Estimated by a model fitted to DFT

| compound | symmetry | case | method | result |
|---|---|---|---|---|
| α-Al2O3 | - | Ge on Al's site next to Li on Al's site | ML-HSE06 | complex binding energy, Ge_Al(-1) + Li_Al(-2) → Ge_Al–Li_Al(-3) -0.65 eV |
| alpha-quartz GeO2 | P3121 | S_O substitution paired with Sr replacing a Ge atom | ML-HSE06 | binding energy (positive if they attract) (S_O(0) + Sr_Ge(0) → S_O–Sr_Ge(0)) 2.72 eV |